Machine-learning estimates:

According to ML-r2SCAN+rVV10, Ga<sub>6</sub>Co<sub>2</sub>Re<sub>3</sub>Pt (P-3m1) has a longitudinal wave velocity of 4.78 km s⁻¹.

According to ML-r2SCAN meta-GGA, Ca<sub>2</sub>HfPt<sub>7</sub>As<sub>3</sub> (I-4m2) has a real part of the dielectric function at 633 nm of 1.8.

At the ML-r2SCAN meta-GGA level, Ba<sub>2</sub>Sr<sub>2</sub>Zn<sub>3</sub>W<sub>5</sub> (P-6m2) shows a figure of merit ρ<sub>0λ</sub> of 26.9 ×10⁻¹⁶ Ω m².

At the ML-r2SCAN meta-GGA level, Ti3Mg3SrGe2 (Cmm2) shows an energy width ΔE of the hyperbolic window of 0.000 eV.

According to ML-r2SCAN+U shifted to the HSE06 gap, KNiLaF<sub>6</sub> (Imma) has an ideal solar cell efficiency for a 0.5 μm thick absorber with direct absorption only of 0.1 %.

According to ML-r2SCAN meta-GGA, BaSi<sub>7</sub>As<sub>10</sub> (P1) has a n<sub>max</sub> − n<sub>min</sub> of 0.103.

At the ML-r2SCAN meta-GGA level, Ag<sub>3</sub>SiS<sub>4</sub> (I-42m) shows a mass per unit volume of 4.61 g/cm3.

At the ML-r2SCAN meta-GGA level, La<sub>2</sub>SiZn<sub>2</sub> (C2/m) shows a universal elastic anisotropy index of 0.73.